Surrogate-model predictions

InSe(0001) (P6₃/mmc) deposited on hexagonal LaSeF(0001) / estimated r²SCAN+rVV10 / ideal work of separation (W_sep) 0.3 J m⁻²
cubic V₃Ge(110) deposited on tetragonal BaTiO₃(100) / estimated r²SCAN+rVV10 (remark: this method failed a lab check: work of separation) / ideal work of separation (W_sep) 3.3 J m⁻²
cubic Cu(110) deposited on cubic Cs₂PtCl₆(111) / estimated r²SCAN+rVV10 (remark: this method failed a lab check: work of separation) / ideal work of separation (W_sep) 0.8 J m⁻²
P4/mmm Sr2Nb5O9(001) on Pm-3m LaPd3(100) / estimated r²SCAN+rVV10 / ideal work of separation (W_sep) 2.6 J m⁻²
P4mm PbTiO3(100) on Fm-3m CsF(100) / estimated r²SCAN+rVV10 / ideal work of separation (W_sep) 0.6 J m⁻²
P4/mmm NbRu(111) on Pm-3m FeNi3(110) / estimated r²SCAN+rVV10 / ideal work of separation (W_sep) 4.7 J m⁻²
orthorhombic NiSi(011) deposited on tetragonal NbAs(001) / estimated r²SCAN+rVV10 / ideal work of separation (W_sep) 4.1 J m⁻²
P-3m1 Ag2BaS2(0001) on R-3m Th3N4(0001) / estimated r²SCAN+rVV10 / ideal work of separation (W_sep) 0.9 J m⁻²
cubic Sr₃SnO(100) deposited on tetragonal HfSiS(001) / estimated r²SCAN+rVV10 / ideal work of separation (W_sep) 1.3 J m⁻²
Nb(110) on AlN(11−20) (wurtzite structure) / estimated r²SCAN+rVV10 (remark: this method failed its lab check) / separation work 2.6 J m⁻²
hexagonal SrP(101̄0) deposited on cubic TiNiSn(110) / estimated r²SCAN+rVV10 / ideal work of separation (W_sep) 2.1 J m⁻²
cubic VTc(110) deposited on hexagonal TiB₂(101̄2) / estimated r²SCAN+rVV10 / ideal work of separation (W_sep) 5.1 J m⁻²
hexagonal TaSi₂(101̄0) deposited on orthorhombic Nb₂B₃(010) / estimated r²SCAN+rVV10 / ideal work of separation (W_sep) 4 J m⁻²
Im-3 IrP3(100) on Cmme Pb2OClF(010) / estimated r²SCAN+rVV10 / ideal work of separation (W_sep) 0.5 J m⁻²
cubic MgAu(111) deposited on cubic LaMg₃(111) / estimated r²SCAN+rVV10 / ideal work of separation (W_sep) 2.5 J m⁻²
hexagonal CuS(0001) deposited on tetragonal Ta₅Ge₃(110) / estimated r²SCAN+rVV10 / ideal work of separation (W_sep) 3.4 J m⁻²
Cmcm ZrSi2(010) on Pnma Co2Si(001) / estimated r²SCAN+rVV10 / ideal work of separation (W_sep) 4.6 J m⁻²
Fm-3m PbSe(111) on P21/c Ba2Bi2O5(10-1) / estimated r²SCAN+rVV10 / ideal work of separation (W_sep) 0.7 J m⁻²
cubic Nb₃Te(110) deposited on TaN(112̄0) (P6̄2m) / estimated r²SCAN+rVV10 / ideal work of separation (W_sep) 4 J m⁻²
Fm-3m Al(111) on Pbam Pb3O4(100) / estimated r²SCAN+rVV10 (remark: this method failed a lab check: work of separation) / ideal work of separation (W_sep) 3.2 J m⁻²
CoAl(110) on β-silicon nitride-type Si₃N₄(0001) / estimated r²SCAN+rVV10 (remark: this method failed its lab check) / separation work 2.3 J m⁻²
Fd-3m YPt2(100) on C2/m CoGe(110) / estimated r²SCAN+rVV10 / ideal work of separation (W_sep) 2.9 J m⁻²
hexagonal ZrTe(112̄0) deposited on cubic CdTe(100) / estimated r²SCAN+rVV10 (remark: this method failed a lab check: work of separation) / ideal work of separation (W_sep) 1.1 J m⁻²
cubic RbAu(100) deposited on orthorhombic SrZrO₃(101) / estimated r²SCAN+rVV10 / ideal work of separation (W_sep) 0.8 J m⁻²
cubic InTe(111) deposited on cubic ZnAl₂O₄(111) / estimated r²SCAN+rVV10 (remark: this method failed a lab check: work of separation) / ideal work of separation (W_sep) 1.7 J m⁻²
orthorhombic CoB(110) deposited on rhombohedral NaYS₂(101̄4) / estimated r²SCAN+rVV10 (remark: this method failed a lab check: work of separation) / ideal work of separation (W_sep) 1.4 J m⁻²
tetragonal ZrH₂(101) deposited on cubic Li(110) / estimated r²SCAN+rVV10 / ideal work of separation (W_sep) 1.4 J m⁻²
cubic ScSb(100) deposited on orthorhombic PdP₂O₆(010) / estimated r²SCAN+rVV10 (remark: this method failed a lab check: work of separation) / ideal work of separation (W_sep) 1.1 J m⁻²
hexagonal TaSi₂(0001) deposited on hexagonal Os(0001) / estimated r²SCAN+rVV10 / ideal work of separation (W_sep) 5.7 J m⁻²
cubic MgSc₂S₄(100) deposited on cubic RbBr(100) / estimated r²SCAN+rVV10 / ideal work of separation (W_sep) 0.3 J m⁻²
rhombohedral Ba₂BiSbO₆(0001) deposited on rhombohedral GaGeTe(0001) / estimated r²SCAN+rVV10 / ideal work of separation (W_sep) 0.3 J m⁻²
hexagonal Re(0001) deposited on tetragonal CaHCl(001) / estimated r²SCAN+rVV10 (remark: this method failed a lab check: work of separation) / ideal work of separation (W_sep) 0.3 J m⁻²